{"formula": "HgIn4As4Se", "sg": "R3m", "xc": "ML-r2SCAN and r2SCAN+rVV10", "electronic permittivity": 13.5}
{"formula": "cubic As₄U₃(211) slab", "sg": "No. 220", "xc": "ML-r2SCAN+rVV10", "work function [eV]": 4.04}